Throughout this document, values are a machine-learned model's estimates of what the named functional would produce, not calculations or measurements. Some random noise has been added.

Entry for substitutional Mg on the W site and the O interstitial side by side in WS2 (P63/mmc): ML-HSE06 defect binding energy (pair and separate parts all uncharged, positive means bound) = 0.84 eV.
The ML-HSE06 value of the binding energy (separated minus paired, all defects neutral) for an interstitial vanadium atom as a nearest neighbour of Ba occupying one Si site in HfSiO4 is about 7.6 eV.
For a pair of adjacent defects in ZnO (P63mc) comprising a single P atom replacing Zn and Br at a site normally held by O, the neutral-pair binding energy expected from ML-HSE06 is -0.6 eV.
Our ML-HSE06 estimate of the neutral complex binding energy for an extra Ta atom between lattice sites immediately neighbouring a vacancy left by a missing As atom in zinc-blende GaAs is 3.08 eV.
Based on ML-HSE06, the binding energy (cost of moving the two defects far apart, all species neutral) for Cl at a site normally held by O as a nearest neighbour of a single W interstitial in bixbyite Sc2O3 is estimated at -0.62 eV.
When a pair of adjacent defects in monolayer MoSe2 comprising Bi at a site normally held by Se and one Ru atom adsorbed on the sheet is treated with ML-HSE06, the neutral-pair binding energy is 1.29 eV.
Turning to a pair of adjacent defects in BN (P63/mmc) comprising As substituting for N and interstitial Sc, the ML-HSE06 binding energy (neutral pair relative to its separate neutral parts, positive if bound) amounts to about 1.2 eV.
System: interstitial Li paired with the Zn interstitial at nearest-neighbour distance in CeO2 (Fm-3m); functional: ML-HSE06; binding energy (drop in energy from two distant neutral defects to one neutral pair): about 0.99 eV.
